Approximate values from a learned model (not simulated directly):

ML-r2SCAN+rVV10 shifted to the HSE06 gap predicts that the actinium technetium chloride Ac₆TcCl₁₀ in P1 has a long-wavelength refractive index of 2.57.
ML-r2SCAN+rVV10 gives C₂H₅KN₃O₄VS in P-1 a Debye temp. of 297 K.
ML-r²SCAN gives the Cs-Ag compound Cs₃Ag₂ in C2/m a DOS at EF with SOC of 0.606 per eV per atom.
ML-r2SCAN+U predicts that Ba(VO)2(HSO3)2(SO3)2 in P21/c has a net magnetization of 0.145 T.